A fitted model's guesses for materials that may not exist (not first-principles results):

With ML-r2SCAN, we obtain for Al2Ba3O11Zn5 (F-43m) an optical permittivity ε_opt of 3.55.

Calculations on Zn2As24O41 (P222) with ML-r2SCAN yield an optical permittivity ε_opt of 3.99.

Calculations on Cl10HgIr2O2Sr3 (P2_1) with ML-HSE06 yield an optical permittivity ε_opt of 3.60.

Calculations on Cs2O7Tl4 (P-31m) with ML-r2SCAN yield a r2SCAN-calculated ε_inf of 5.98.

Calculations on Gd6Cu2SiSnS14 (P63) with ML-r2SCAN yield a r2SCAN-calculated ε_inf of 7.27.

With ML-r2SCAN, we obtain for NaO5PTe (P-1) an optical permittivity ε_opt of 3.25.

With ML-HSE06, we obtain for InNb3O9 (C2/c) an optical permittivity ε_opt of 3.17.

Calculations on Li4O4Sn (P-1) with ML-r2SCAN yield an optical permittivity ε_opt of 2.99.

Calculations on Ba3O6P2 (P-1) with ML-HSE06 yield an optical permittivity ε_opt of 3.22.

Calculations on C17H15NO4 (P1) with ML-r2SCAN and r2SCAN+rVV10 yield an optical permittivity ε_opt of 2.94.

Calculations on BiMgO3 (C2/c) with ML-r2SCAN+U and PBEsol+U yield an optical permittivity ε_opt of 6.00.

With ML-r2SCAN, we obtain for MgH2ICl (P21) a r2SCAN-calculated ε_inf of 2.86.

Calculations on Li2Si6O13 (C2/m) with ML-HSE06 yield an optical permittivity ε_opt of 2.30.

Calculations on Mg3S9Y4 (I4_1/amd) with ML-HSE06 yield an optical permittivity ε_opt of 4.92.

Calculations on Bi3LuO6 (Ia-3) with ML-PBE0 yield an optical permittivity ε_opt of 4.81.

With ML-r2SCAN, we obtain for Li2O4Rb2Si (P-1) a r2SCAN-calculated ε_inf of 2.62.

With ML-HSE06, we obtain for CrO8SZn2 (P1) an optical permittivity ε_opt of 3.27.

With ML-r2SCAN, we obtain for ordered Sn0.25Ge0.75Te2 (I2_13) a r2SCAN-calculated ε_inf of 12.4.

Calculations on O5PSb (C222_1) with ML-r2SCAN yield a r2SCAN-calculated ε_inf of 3.05.

With ML-HSE06, we obtain for monoclinic Ag3O4V an optical permittivity ε_opt of 4.83.

Calculations on CaAl2Ge2O8 (P21) with ML-HSE06 yield an optical permittivity ε_opt of 2.59.

With ML-HSE06, we obtain for Mg6Na2Nb2O17P2 (P-3m1) an optical permittivity ε_opt of 2.91.

With ML-r2SCAN, we obtain for Sr2SbN3 (C2/m) a r2SCAN-calculated ε_inf of 6.43.

Calculations on ScGaSb2O8 (Pm) with ML-HSE06 yield an optical permittivity ε_opt of 3.92.